1. amorphous 85.7ZrO2-14.3Lu2O3 (mol%): ML-r2SCAN+rVV10 (remark: a learned potential made the glass) energy of formation -3.7 eV per atom